Machine-learning estimates, not calculations

Er2O2Se(01-11) deposited on Bi2Ti4O11(100) by surrogate r2SCAN+rVV10 => work of separation per unit area 0.5 J/m2
Ti4O5(100) deposited on AgInTe2(001) by surrogate r2SCAN+rVV10 (remark: this method failed a lab check: work of separation) => work of separation per unit area 1.7 J/m2
MgS(100) deposited on LaAsTe(001) by surrogate r2SCAN+rVV10 => work of separation per unit area 0.6 J/m2
Ru(10-11) deposited on GaPO4(0001) by surrogate r2SCAN+rVV10 (remark: this method failed a lab check: work of separation) => work of separation per unit area 2.2 J/m2